Neural-network predictions for real and hypothetical materials:

ML-DFT-r2SCAN run on Zr2Ir3Zn2 (C2/m) finished: Im ε_inter at ħω = 3 eV = 16
ML-DFT-r2SCAN run on La3Ga4Al4 (Immm) finished: Im ε_inter at ħω = 3 eV = 17
ML-r2SCAN+rVV10 run on PtAuSe4 (P4/mmm) finished: Im ε_inter at ħω = 3 eV = 11
ML-DFT-r2SCAN run on Sr2Cu6As5 (I4/mmm) finished: Im ε_inter at ħω = 3 eV = 10
ML-DFT-r2SCAN run on Ca2Zn3Ga2 (C2/m) finished: Im ε_inter at ħω = 3 eV = 11
ML-DFT-r2SCAN run on V3Mo3Sn2 (R32) finished: Im ε_inter at ħω = 3 eV = 22
ML-DFT-r2SCAN run on CaCu4B (P6/mmm) finished: Im ε_inter at ħω = 3 eV = 7.3
ML-DFT-r2SCAN run on Co4Pb5 (Fmmm) finished: Im ε_inter at ħω = 3 eV = 17